NiNbIn (P4/nmm) was studied in ML-r2SCAN meta-GGA, where its phonon-limited resistivity at 300 K equals 30.7 μΩ cm. an amorphous SiO2/HfO2 stack with a layer of cerium oxide at a cation areal density of 10.9×10¹⁴ cm⁻² was studied in ML-r2SCAN meta-GGA (remark: a learned potential made the glass; this method failed a lab check; the HfO2 is largely crystalline), where its threshold shift equals -0.486 V.